Estimates, from a fitted model

Each compound, then its ML-estimated high-frequency dielectric constant
SrS2O5: 2.75
TlH: 8.1
RbC3: 2.68
MnBi0.8Sb1.2Te4: 27.5
CoCl3: 4.42
MnCl: 4.51
Rb6HgW3Br20: 3.95
KSc3NiF12: 2.09
BaYGaO4: 3.69
Al0.81In0.19C: 7.0
AlGa5Sb6: 13.5
Ca3CrCd6Sb8: 15.5
LuHg2I5: 5.1
Al2S0.15O2.85: 3.06
Ba1.83Mg0.36Ta1.64O6.39: 4.18
Nb0.2Ba0.8P0.95: 8.5
Pb1.83Mg0.23Nb1.77O6.39: 5.7
Al0.128La0.512In0.13Ga0.23N: 6.6
MnCd4S5: 5.3
DyTaSe4: 9.5
Sm2Ti2SiO9: 4.36
CrGaS: 10.3
ZrCu0.465Br2.635: 6.9
Eu2TeO6: 4.14